ML estimates for real and hypothetical materials (not simulated directly):

zirconium trialuminide on top of diamond(110) by ML-r²SCAN with HSE06 band edges (remark: this method failed a lab check) -> n-SBH 4.33 eV
MoNi3 on top of 6H-SiC(000-1) by ML-r²SCAN with HSE06 band edges (remark: this method failed a lab check) -> n-SBH 1.19 eV
ditantalum boride on top of zinc oxide (000-1) by ML-r²SCAN with HSE06 band edges (remark: this method failed a lab check) -> n-SBH 0.08 eV
Ti3Pt on top of cadmium selenide (0001) by ML-r²SCAN with HSE06 band edges (remark: this method failed a lab check) -> n-SBH -0.52 eV
TiH2 on BAs(001) by ML-r²SCAN with HSE06 band edges (remark: this method failed a lab check) -> n-SBH 1.01 eV
BaSi6 on top of gallium arsenide (100) by ML-r²SCAN with HSE06 band edges (remark: this method failed a lab check) -> n-SBH 0.61 eV
IrSn2 on top of germanium(100) by ML-r²SCAN with HSE06 band edges (remark: this method failed a lab check) -> n-SBH 0.69 eV
Zr3Au on InGaAs2(110) by ML-r²SCAN with HSE06 band edges (remark: this method failed a lab check) -> n-SBH -0.12 eV
YRh2 on top of silicon(100) by ML-r²SCAN with HSE06 band edges (remark: this method failed a lab check) -> n-SBH 0.46 eV
iridium monosilicide on top of 6H-SiC(000-1) by ML-r²SCAN with HSE06 band edges (remark: this method failed a lab check) -> n-SBH 1.35 eV
scandium trialuminide on top of gallium arsenide (110) by ML-r²SCAN with HSE06 band edges (remark: this method failed a lab check) -> n-SBH 0.48 eV
Pt5Ga3 on top of cadmium sulfide (0001) by ML-r²SCAN with HSE06 band edges (remark: this method failed a lab check) -> n-SBH 0.43 eV